Approximate values from a learned model for real and hypothetical materials (not first-principles results).

With ML-r2SCAN with HSE06 band edges, we obtain for an ErSi contact on Ge(110) (remark: this method failed a lab check; 4f levels left out) a Schottky barrier height for electrons of 0.53 eV.
Calculations on a CoSi contact on 6H-SiC(000-1) with ML-r2SCAN with HSE06 band edges (remark: this method failed a lab check) yield a Schottky barrier height for electrons of 1.07 eV.
Calculations on a Ti₅Sn₃ contact on GaN(000-1) with ML-r2SCAN with HSE06 band edges (remark: this method failed a lab check) yield a Schottky barrier height for electrons of 0.84 eV.
With ML-r2SCAN with HSE06 band edges, we obtain for a Sc₃RuC₄ contact on O-terminated diamond(100) (remark: this method failed a lab check) a Schottky barrier height for electrons of 3.73 eV.